Surrogate-model predictions

We ran ML-estimated HSE06 on Mg on Ga's site next to interstitial K in cubic GaAs and found that its pair binding energy at total charge 0 is 0.42 eV.
When the nearest-neighbour configuration of Li at an interstitial site and an interstitial H atom in 3C-SiC (space group F-43m) is calculated with ML-HSE06, the pair binding energy (H_i(-1) + Li_i(+1) → H_i–Li_i(0)) is 0.98 eV.
We ran estimated HSE06 on Sc on the Ga site paired with a N interstitial in α-GaN and found that its energy gain upon Sc_Ga(0) + N_i(0) → Sc_Ga–N_i(0) is 0.52 eV.
We ran ML-predicted HSE on vanadium in an interstitial position paired with Be in an interstitial position in monoclinic zirconium oxide and found that its binding energy (positive if they attract) (Be_i(+2) + vanadium_i(0) → Be_i–vanadium_i(+2)) is 0.36 eV.
We ran ML-estimated HSE06 on the nearest-neighbour pair of substitutional Se on the O site and a single Ta atom replacing Hf in monoclinic HfO2 and found that its binding energy of the +5 complex is -0.77 eV.
When a complex of substitutional Ag on the Zn sublattice and C in place of one S atom in zinc-blende ZnS is calculated with surrogate HSE06, the binding energy in the neutral charge state is 0.95 eV.
We ran surrogate HSE06 on B on Ge's site next to Zn on Si's site in zinc-blende SiGe (space group F-43m) (an ordered alloy) and found that its complex binding energy, B_Ge(-1) + Zn_Si(-1) → B_Ge–Zn_Si(-2) is -0.25 eV.
When substitutional Al on the Si site paired with the N interstitial at nearest-neighbour distance in α-quartz SiO2 is calculated with surrogate HSE06, the binding energy evaluated at the conduction band's bottom is -1.11 eV.
We ran ML-predicted HSE06 on a complex of substitutional Fe on the Ga site and the Si-on-In substitution at nearest-neighbour separation in crystalline InGaZnO4, with Ga and Zn ordered in rows and found that its energy released by the reaction Fe_Ga(-1) + Si_In(+1) → Fe_Ga–Si_In(0) is 0.47 eV.
When the Si_Se substitutional defect with substitutional Cl on the Se site as its nearest neighbour in 2H-WSe2 is calculated with surrogate HSE06, the binding energy for Cl_Se(+1) + Si_Se(0) → Cl_Se–Si_Se(+1) is 0.22 eV.
We ran ML-estimated HSE06 on a complex of a Cu atom occupying an Al site and substitutional F on the O sublattice in α-Al2O3 and found that its fixed-charge binding energy for Cu_Al(-2) + F_O(-1) → Cu_Al–F_O(-3) is 0.83 eV.
We ran surrogate HSE06 on a complex of a vacant Zr site and interstitial K in zircon, ZrSiO4 and found that its binding energy, neutral complex from neutral partners is 7.07 eV.
When a nearest-neighbor pair of a manganese atom at an interstitial site and the fluorine vacancy in CaF2 (space group Fm-3m) is calculated with ML-predicted HSE06, the defect-pair binding energy for v_F(+1) + Mn_i(0) → v_F–Mn_i(+1) is 0.84 eV.
We ran ML-estimated HSE06 on a nearest-neighbor pair of Na replacing an Al atom and Mo replacing an Al atom in zinc-blende AlAs and found that its fixed-charge binding energy for Mo_Al(0) + Na_Al(-2) → Mo_Al–Na_Al(-2) is 0.21 eV.
When S on Si's site next to interstitial vanadium (V, which isn't a vacancy) in diamond cubic Si (space group Fd-3m) is calculated with ML-estimated HSE06, the association energy (isolated defects minus complex) for S_Si^0 + vanadium_i^0 ⇌ (S_Si-vanadium_i)^0 is 1.65 eV.
When the nearest-neighbour configuration of Re on the La sublattice and the B_La substitutional defect in rhombohedral LaAlO3 (space group R-3c) is calculated with surrogate HSE06, the E_B (neutral) is 0.87 eV.